glassy Ta2O5-HfO2-SiO2 (29.8 mol% HfO2 and 28.4 mol% SiO2, balance Ta2O5) by ML-r2SCAN with HSE06's shift (remark: a learned potential made the glass; this method failed a lab check) => predicted Tauc-plot optical bandgap 4.89 eV
Cmcm ZrGe2(010) on Pna21 BiInO3(110) by ML-r2SCAN+rVV10 with HSE06 band edges (remark: this method failed a lab check) => φ_Bn 1.50 eV